Calculated results with some random noise added

approximate HSE06 predicts that a F–H defect pair (F_O–H_i) in zircon (ZrSiO4) has a pair binding energy (isolated defects minus complex) for F_O[1+] + H_i[1-] ⇌ (F_O–H_i)[0] of 1.34 eV. approximate HSE06 predicts that Ga on Zr's site next to Ta on Zr's site in monoclinic ZrO2 [P21/c] has a pair binding energy (isolated defects minus complex) for Ga_Zr[1-] + Ta_Zr[0] ⇌ (Ga_Zr–Ta_Zr)[1-] of 0.7 eV. approximate HSE06 gives Ge on La's site next to interstitial O in hexagonal La2O3 [P-3m1] a (1+/1-) thermodynamic transition level below the conduction band edge of 3.79 eV. approximate HSE06 gives a gallium–antimony divacancy (V_Ga–V_Sb) in gallium(III) antimonide-I (remark: v_Sb can rearrange into a lower defect) a pair binding energy (isolated defects minus complex) for V_Ga[3-] + V_Sb[1+] ⇌ (V_Ga–V_Sb)[2-] of 1.43 eV. approximate HSE06 predicts that a F–Sr defect pair (F_O–Sr_Hf) in baddeleyite-type hafnium(IV) oxide (remark: the host may rearrange around F_O–Sr_Hf(+1)) has a (1+/1-) thermodynamic transition level above the valence band edge of 1.27 eV. approximate HSE06 gives a selenium–zinc divacancy (V_Se–V_Zn) in zinc-blende ZnSe a (1+/0) thermodynamic transition level above the valence band edge of 0.32 eV. approximate HSE06 gives C on N's site next to a vacancy of Ga in wurtzite GaN [P63mc] (remark: C_N–v_Ga(+4) can rearrange into a lower defect; C_N–v_Ga can rearrange into a lower defect; the host may rearrange around C_N(+3)) a pair binding energy (isolated defects minus complex) for C_N[3+] + V_Ga[1+] ⇌ (C_N–V_Ga)[4+] of 6.19 eV. approximate HSE06 gives a C–Ti defect pair (C_Al–Ti_Al) in α-aluminum(III) oxide (remark: C_Al–Ti_Al(-1) has rearranged away from the named sites; C_Al–Ti_Al(-3) has rearranged away from the named sites) a (1-/3-) thermodynamic transition level above the valence band edge of 5.61 eV.